Compound & Space group & Method & Result \\
\hline
tantalum molybdenum fluoride TaMo7F48 & I4/m & ML-r2SCAN & ε″ (interband, 3 eV) 0.393 \\
Ba2NiZn4 intermetallic & I4/mmm & ML-r2SCAN & luminous transmittance T_lum for a 10 nm thin film 34.2 % \\